These calculated values have been blurred a little, so none is exact

2H-MoS2 [P63/mmc], S monovacancy and Cl substituting for S side by side; approximate HSE06; binding energy (attraction positive) for Cl_S(+1) + v_S(-1) → Cl_S–v_S(0): 0.49 eV
β-Ga2O3 [C2/m], substitutional Si on the Ga sublattice next to a missing Ga atom; approximate HSE06 (remark: Si_Ga–v_Ga(+2) can rearrange into a lower defect; the host may rearrange around Si_Ga–v_Ga(+2); Si_Ga–v_Ga can rearrange into a lower defect; v_Ga(+1) can rearrange into a lower defect; the host may rearrange around v_Ga(+1); v_Ga can rearrange into a lower defect); binding energy (positive if they attract) (Si_Ga(+1) + v_Ga(+1) → Si_Ga–v_Ga(+2)): -0.68 eV
α-Al2O3, substitutional C on the Al sublattice paired with substitutional Y on the Al sublattice; approximate HSE06 (remark: the host may rearrange around C_Al–Y_Al(+3)); binding energy (positive if they attract) (C_Al(+2) + Y_Al(+1) → C_Al–Y_Al(+3)): 1.2 eV
monoclinic HfO2 [P21/c], C_O-Sr_Hf pair; approximate HSE06 (remark: the host may rearrange around C_O–Sr_Hf(+1)); complex binding energy for total charge +1: 2.42 eV
diamond-cubic Ge [Fd-3m], single N atom replacing Ge paired with substitutional Al on the Ge site at nearest-neighbour distance; approximate HSE06; binding energy with the Fermi level at the valence band's top: 1.26 eV
Si2N2O [Cmc21], F on O's site next to a vacancy of N; approximate HSE06 (remark: F_O–v_N(0) can rearrange into a lower defect; F_O–v_N can rearrange into a lower defect; v_N(0) can rearrange into a lower defect; v_N can rearrange into a lower defect); binding energy (positive if they attract) (Fermi level at mid-gap): 1.47 eV
h-BN [P63/mmc], Al_B-Si_B complex; approximate HSE06; binding energy with the Fermi level at mid-gap: 0.14 eV
zinc-blende CdTe [F-43m], Cl_Te-Ga_Cd pair; approximate HSE06; binding energy for Cl_Te(+1) + Ga_Cd(+1) → Cl_Te–Ga_Cd(+2): 0.11 eV
wurtzite GaN [P63mc], C on N's site next to a vacancy of Ga; approximate HSE06 (remark: C_N–v_Ga(+2) can rearrange into a lower defect; C_N–v_Ga can rearrange into a lower defect); binding energy associated with C_N(+1) + v_Ga(+1) → C_N–v_Ga(+2): 5.18 eV
α-quartz SiO2 [P3221], interstitial O; approximate HSE06; thermodynamic charge transition level (+1/0) from the valence band: 1.52 eV
β-Si3N4, C_Si substitution next to a vacancy on the nitrogen site; approximate HSE06 (remark: C_Si–v_N(-3) can rearrange into a lower defect; C_Si–v_N can rearrange into a lower defect); ε(-2/-3) − E_V: 5.04 eV
TiO2 [P42/mnm], K interstitial in the +1 charge state, rutile; approximate HSE06; hopping barrier for long-range diffusion (along [0 0 1]): 1.55 eV
wurtzite AlN, H_i-N_i complex; approximate HSE06; energy of the 0/-2 transition above the valence band top: 4.26 eV
zinc-blende SiC, first-neighbour pair formed by an extra H atom between lattice sites and substitutional Al on the Si site; approximate HSE06 (remark: Al_Si(0) may not be converged); binding energy with pair and constituents neutral: 2.93 eV
zinc-blende AlAs, Si on Al's site next to a vacancy of Al; approximate HSE06 (remark: Si_Al–v_Al can rearrange into a lower defect; v_Al can rearrange into a lower defect); neutral binding energy: 2.18 eV
rhombohedral LaAlO3, mobile interstitial Zr with charge +4; approximate r2SCAN (remark: In r2SCAN a form with the displaced host atom further from the guest, or the host further rearranged, lies up to 0.5 eV below the lowest compact form); energy barrier for diffusion (excluding formation) (in all three dimensions): 2.79 eV
zinc-blende ZnS [F-43m], Zn vacancy next to Al on the Zn sublattice; approximate HSE06; binding energy (Fermi level at the conduction band's bottom): 0.66 eV
zinc-blende SiGe, F at an interstitial site as a nearest neighbour of the O_i defect, an ordered alloy; approximate HSE06; transition level above valence band (+1/-1): 0.21 eV
Y2O3, H(i)^+1, bixbyite; approximate r2SCAN; migration enthalpy (in all three dimensions): 1.05 eV
ZrSiO4 [I41/amd], Al_Si-V_O pair; approximate HSE06; energy lowering upon pairing, Al_Si(-1) + v_O(+1) → Al_Si–v_O(0): 0.9 eV
zinc-blende InP, single P atom replacing In in the first coordination shell of Sn substituting for In; approximate HSE06; ε(+2/+1) referenced to the valence band edge: 0.51 eV
HfZrO4 [Pc], W_Hf substitution, an ordered alloy; approximate HSE06 (remark: some electrons of W_Hf(-3) may be the host's own; some electrons of W_Hf(-4) may be the host's own); transition level above valence band (-3/-4): 4.75 eV
Cu2O [Pn-3m], Cl on O's site next to Cl on O's site; approximate HSE06; ε(+1/0) above the valence band maximum: 0.74 eV
zinc-blende GaAs, vacancy left by a missing Ga atom in the first coordination shell of Si occupying one As site; approximate HSE06 (remark: Si_As–v_Ga(0) can rearrange into a lower defect; Si_As–v_Ga can rearrange into a lower defect); location of ε(0/-2) above the valence band edge: 0.54 eV